Surrogate-model predictions

With ML-predicted HSE, we obtain for a defect pair of S replacing O and interstitial F in A-lanthana a binding energy (positive if they attract) (S_O(+6) + F_i(-1) → S_O–F_i(+5)) of 2.08 eV.
With ML-predicted HSE, we obtain for a defect pair of interstitial Cl and interstitial H in h-boron nitride a binding energy (positive if they attract) (Cl_i(-1) + H_i(-1) → Cl_i–H_i(-2)) of -0.11 eV.
Calculations on a defect pair of Mn replacing Mo and interstitial Cl in 2H-molybdenum disulphide (P63/mmc) with ML-predicted HSE yield a binding energy (positive if they attract) (Mn_Mo(0) + Cl_i(0) → Mn_Mo–Cl_i(0)) of 1.07 eV.
With surrogate HSE, we obtain for Sn on Al's site next to interstitial Fe in wurtzite AlN (P63mc) a binding energy (positive if they attract) (Sn_Al(0) + Fe_i(0) → Sn_Al–Fe_i(0)) of 0.71 eV.
With estimated HSE, we obtain for a defect pair of Cu replacing Hf and interstitial Fe in ordered Hf0.5Zr0.5O2 (Pc) (an ordered alloy) a binding energy (positive if they attract) (between neutral defects) of 5.69 eV.
With ML-HSE, we obtain for a defect pair of Sr replacing Be and the Be self-interstitial in bromellite (beryllia) a binding energy (positive if they attract) (Sr_Be(0) + Be_i(+2) → Sr_Be–Be_i(+2)) of 0.9 eV.
Calculations on a defect pair of substitutional Ge and interstitial vanadium in silicon with ML-HSE yield a binding energy (positive if they attract) (Ge_Si(0) + vanadium_i(0) → Ge_Si–vanadium_i(0)) of 0.03 eV.
Calculations on a defect pair of Cd replacing In and Mg replacing Zn in IGZO (P2/m) (an ordered alloy) with surrogate HSE yield a binding energy (positive if they attract) (Cd_In(+1) + Mg_Zn(0) → Cd_In–Mg_Zn(+1)) of 0.03 eV.